ML estimates for known or invented materials (not calculations).

Task: estimate the ML-r²SCAN result for Al9 Au3 Cu2 Rb2 (P42/mcm).
Answer: bare Drude plasma energy 4.65 eV

Q: What does ML-r²SCAN give for Al1 Ca2 Ge1 P1 (P21/m)?
A: The lattice vibrational free energy at 600 K is -137 meV atom⁻¹.